# Properties predicted by machine learning for possibly hypothetical materials (not simulated directly)

When Sr2Ag2SeSF2 [P4mm] is calculated with ML-DFT-HSE06, the optical dielectric constant is 4.70.
We ran ML-HSE06, on the structure from r2SCAN+U on BiCu2ScO6 [R3] and found that its ion-clamped dielectric constant from the HSE06 hybrid functional is 7.20.
When K4NiTeO6 [P-1] is calculated with ML-DFT-HSE06, the optical dielectric constant is 2.98.
When MgFeGe2O6 [C2/c] is calculated with ML-r2SCAN+U and HSE06, the optical dielectric constant is 3.38.
We ran ML-DFT-r2SCAN on K2Ti(IO3)6 [R-3] and found that its r2SCAN-calculated ε_inf is 4.15.
We ran ML-DFT-r2SCAN on CdZnSi2As4 [I-4] and found that its optical dielectric constant is 11.2.
We ran ML-DFT-r2SCAN on Cs2HgTe2 [Ibam] and found that its r2SCAN-calculated ε_inf is 4.89.
We ran ML-DFT-HSE06 on Cs5BiHfO3 [Cmc21] and found that its optical dielectric constant is 4.13.
When Cs2AgErBr6 [Fm-3m] is calculated with ML-DFT-r2SCAN, the r2SCAN-calculated ε_inf is 3.37.
We ran ML-DFT-r2SCAN on SrLa2WO7 [P21/c] and found that its optical dielectric constant is 4.42.
We ran ML-DFT-HSE06 on Ac2SnMoO8 [P-3m1] and found that its optical dielectric constant is 4.13.
We ran ML-DFT-r2SCAN on Li8As2Te [Immm] and found that its r2SCAN-calculated ε_inf is 6.31.
When LiGaSnPtO6 [P-1] is calculated with ML-DFT-r2SCAN, the optical dielectric constant is 4.58.
When In24RhAs7Se48 [P1] is calculated with ML-DFT-r2SCAN, the r2SCAN-calculated ε_inf is 8.1.
When ErRbS2 [I41md] is calculated with ML-DFT-r2SCAN, the optical dielectric constant is 4.50.
We ran ML-DFT-HSE06 on GaHAsO3·2H2O [P212121] and found that its optical dielectric constant is 2.68.
We ran ML-DFT-r2SCAN on Ti2PoO6 [Pnma] and found that its r2SCAN-calculated ε_inf is 6.50.
We ran ML-r2SCANh on CaLaAgSeS2 [Pnma] and found that its optical dielectric constant is 6.14.
We ran ML-DFT-HSE06 on LiGaO2 [P63/mmc] and found that its optical dielectric constant is 3.41.
We ran ML-DFT-r2SCAN on ordered Sc0.25Al0.75N [Cm] and found that its r2SCAN-calculated ε_inf is 4.78.
We ran ML-DFT-HSE06 on MgFeCr4O8 [Cm] and found that its optical dielectric constant is 4.42.
When Mn2CoF6 [P42/mnm] is calculated with ML-DFT-HSE06, the optical dielectric constant is 2.30.
We ran ML-DFT-r2SCAN on SrMg5ZnO7 [R3m] and found that its optical dielectric constant is 3.41.
When C4H8N2O6U [C2/c] is calculated with ML-DFT-r2SCAN, the optical dielectric constant is 2.81.